At the ML-r2SCAN+rVV10 with HSE06 band edges level, the interface between Bi (0001) and InTaO4 (−111) shows a φBn of 2.02 eV.
According to ML-HSE, Ag5CuF8 (space group R3m) has a predicted electronic band gap of 0.25 eV.
According to ML-r2SCAN with HSE06 band edges, K on the Ba site (K_Ba) in Bi2Ba5OSe (space group P4/mmm) (remark: further charges may be stable) has a charge-state transition level (0/-1) referenced to the VBM of 0.00 eV.
According to ML-r²SCAN, crystalline NbZrC2 on amorphous ZrO2 with 4.5 O/nm² between them (remark: a learned potential made the glass) has a work per unit area to separate the interface without relaxation of 3.78 J/m2.